These calculated values have been blurred a little, so none is exact.

Going by approximate HSE06 hybrid DFT, the migration barrier (along [1 0 0]) for Cr interstitial migration in ordered ferroelectric HZO (net charge 0, unpaired electrons: 2) (remark: If the spin changes on the way, to 4 unpaired electrons, the barrier in r2SCAN could be as low as 1.94 eV; If the spin changes on the way, to 4 unpaired electrons, the barrier in HSE06 could be as low as 1.79 eV) should be 2.50 eV.
Our approximate HSE06 hybrid DFT estimate of the migration barrier (in all three dimensions) for P interstitial migration in diamond-cubic germanium (singly positive) is 0.10 eV.
Using approximate HSE06 hybrid DFT, we find that the migration barrier (along [0 0 1]) for As migration by the interstitial mechanism in SiO2 (P3221, α-quartz, charge +1, unpaired electrons: 2) (remark: The lowest form's or the saddle's largest moves, in the smaller cell and then in HSE06, add up to over 0.8 Å, so HSE06's value is less sure) is 0.1 eV.
With exchange and correlation described by approximate HSE06 hybrid DFT, the migration barrier (in all three dimensions) for Ti interstitial migration in diamond-cubic silicon (net charge 0, unpaired electrons: 2) is 2.18 eV.
For Hf migration by the interstitial mechanism in C (Fd-3m, diamond-cubic, charge +1, unpaired electrons: 1) (remark: In r2SCAN a form with the displaced host atom further from the guest, or the host further rearranged, lies up to 1.2 eV below the lowest compact form), we find the approximate r2SCAN meta-GGA migration barrier (in all three dimensions) to be about 2.37 eV.
As for Sn interstitial migration in zinc-blende gallium phosphide (doubly positive), the migration barrier (in all three dimensions) with approximate r2SCAN meta-GGA comes out at 1.44 eV.
When Mn migration by the interstitial mechanism in SiGe (F-43m, ordered zinc-blende, charge 0, unpaired electrons: 3) is treated with approximate r2SCAN meta-GGA, the migration barrier (in all three dimensions) is about 0.69 eV.
Q: What is the approximate r2SCAN meta-GGA migration barrier (in all three dimensions) for diffusion of the N_C-V_C complex in rock-salt titanium carbide? A: about 4.22 eV.
Entry for Co interstitial migration in bixbyite scandia (singly positive, unpaired electrons: 2): approximate r2SCAN meta-GGA migration barrier (in all three dimensions) = 1.2 eV.
In this work, the migration barrier (within the (0 0 1) plane) for Ca migration by the interstitial mechanism in BN (P63/mmc, hexagonal, charge +2) at the approximate r2SCAN meta-GGA level is 0.36 eV.
For Mg migration by the interstitial mechanism in AlN (P63mc, wurtzite, charge +2), approximate HSE06 hybrid DFT gives the migration barrier (within the (0 0 1) plane) as about 1.41 eV.
Note on Co interstitial migration in zinc-blende ZnS (doubly positive, unpaired electrons: 3): migration barrier (in all three dimensions) with approximate HSE06 hybrid DFT is 0.68 eV.
If you need the migration barrier (within the (0 0 1) plane) for Cu interstitial migration in tetragonal tin monoxide (singly positive), approximate r2SCAN meta-GGA gives 1.06 eV.
The approximate r2SCAN meta-GGA prediction for the migration barrier (in all three dimensions) of La migration by the interstitial mechanism in GaSb (F-43m, zinc-blende, charge +3) is 1.78 eV.
Turning to Mg migration by the vacancy mechanism in YOF (R-3m, rhombohedral, on Y's site, paired with a vacancy of Y, charge -4) (remark: 1 of the search's elastic bands or relaxations gave no result, which could hide a lower path; The guest and the vacancy have formal charges of one sign, so they may repel, and be kept together only by the definition), the approximate r2SCAN meta-GGA migration barrier (within the (0 0 1) plane) amounts to 3.1 eV.
[approximate r2SCAN meta-GGA] The migration barrier (in all three dimensions) for diffusion of the Be_Ga-V_Ga complex in zinc-blende gallium antimonide (net charge -4) (remark: The guest and the vacancy have formal charges of one sign, so they may repel, and be kept together only by the definition) is 2.03 eV.
The approximate r2SCAN meta-GGA functional places the migration barrier (within the (0 0 1) plane) for Si interstitial migration in bulk 2H-tungsten diselenide (net charge 0) at 1.47 eV.
Result for diffusion of the S_O-V_O complex in monoclinic hafnia (doubly positive), approximate r2SCAN meta-GGA level, migration barrier (within the (1 0 0) plane): 2.3 eV.
